- barium magnesium niobate (112̄0) on lanthanum hafnate (110): ML-r2SCAN+rVV10 with HSE06 band edges conduction-band offset (film minus the substrate) -1.82 eV
- barium peroxide (001) on gallium arsenide (100): ML-r2SCAN+rVV10 with HSE06 band edges conduction-band offset (film minus the substrate) 0.82 eV
- Bi₂Al₄O₉(100) on Al₄SiC₄(101̄0): ML-r2SCAN+rVV10 with HSE06 band edges conduction-band offset (film minus the substrate) 0.06 eV
- silver bromide (100) on platinum tetrafluoride (100): ML-r2SCAN+rVV10 with HSE06 band edges conduction-band offset (film minus the substrate) 0.12 eV
- zinc fluoride (100) on tellurium trioxide (101̄1): ML-r2SCAN+rVV10 with HSE06 band edges conduction-band offset (film minus the substrate) 2.19 eV
- Fm-3m CaSe(100) on F-43m TiNiSn(100): ML-r2SCAN+rVV10 with HSE06 band edges conduction-band offset (film minus the substrate) 0.51 eV
- tin selenide (010) [Cmcm] on scandium phosphate (110): ML-r2SCAN+rVV10 with HSE06 band edges conduction-band offset (film minus the substrate) -1.40 eV
- P21/m TiS3(001) on P-31m CaSb2O6(10-12): ML-r2SCAN+rVV10 with HSE06 band edges conduction-band offset (film minus the substrate) -1.23 eV
- HgCdO₂(111̄) on tin monoxide (001): ML-r2SCAN+rVV10 with HSE06 band edges conduction-band offset (film minus the substrate) 0.27 eV
- SrBi₂O₄(100) on silicon(111): ML-r2SCAN+rVV10 with HSE06 band edges conduction-band offset (film minus the substrate) 0.45 eV
- scandium nitride (100) on CaMg₂Bi₂(101̄1): ML-r2SCAN+rVV10 with HSE06 band edges conduction-band offset (film minus the substrate) -1.05 eV
- manganese(II) fluoride (110) on Si₂CN₄(100): ML-r2SCAN+rVV10 with HSE06 band edges conduction-band offset (film minus the substrate) -0.90 eV